Estimates, from a fitted model

For each compound: ML-estimated band gap E_g [eV]; ML-estimated isotropic shear modulus [GPa]; ML-estimated volume per atom [Å³]; ML-estimated compression modulus [GPa]; ML-estimated Debye temperature Θ_D [kelvins]
CsSn0.75Ge0.25Br3 is 1.90, 8, 38, 16.6, 135
SnSrS3 is 1.68, 28, 23, 59, 286
BeGeP2 is 1.83, 67, 17.4, 93, 554
Ge2As3 is 0.92, 27, 23, 40.1, 267
K2Cr2Ag6S7 is 1.39, 14, 22, 39.0, 178
K2Zn2.88Hg0.12Se4 is 2.78, 16, 26, 30.4, 211
Lu3SmS6 is 2.12, 37, 22, 78, 267
Rb2PtC4N4O2 is 3.77, 7.3, 19.8, 15.7, 176
Ga2Se1.59Te1.41 is 1.60, 19, 28, 37.0, 215
Ta2SrP2O11 is 4.05, 55, 13.8, 71, 420
Na2Mo2O7 is 3.50, 23, 14.1, 42.5, 336
BaI0.05Nb0.95O2N is 1.92, 69, 14.9, 124, 383
LaNa2P2S7 is 3.15, 13, 24, 27.2, 244
Mg0.23Mn0.77SiN2 is 3.73, 90, 10.9, 185, 711
K4S11Ta2 is 2.47, 9, 26, 18.6, 191
CuPbSeCl is 1.54, 16, 24, 40.4, 171
Lu2PdZnO6 is 2.06, 68, 11.3, 189, 372
Pnma Rb0.13Cs0.87PbI3 is 1.88, 6.5, 46, 12.2, 103
InP0.95Sb0.05 is 1.23, 33, 26, 67, 295
AlP0.8As0.2 is 2.25, 48, 21, 86, 488
Na3PO4 is 6.14, 29, 12.4, 55, 481
Hg0.95Eu0.05Cl is 3.05, 7.7, 28, 22.2, 117
BaY2V4O14 is 2.87, 31, 14.6, 73, 365
V2GdBO8 is 3.31, 42, 12.5, 109, 424
Y0.02La2.98FeAlS7 (P6_3, #173) is 1.66, 27, 22, 62, 276
ZnCd2Rb2Cl8 is 4.91, 8, 29, 17.4, 167
Pb0.52Zn0.48Se is 1.46, 18, 26, 37.5, 177
Sr0.5Eu1.5Si2O7 is 3.42, 54, 13.0, 123, 439
Ti0.03Hf0.97Se2 is 1.07, 24, 25, 35.9, 192
Ag2Sr3K6Ge3S13 is 3.02, 15, 26, 30.3, 237
Ba2SeO is 3.21, 22, 29, 47.5, 189
Ag2ZnC4N4O4 is 4.04, 9, 15.4, 19.5, 207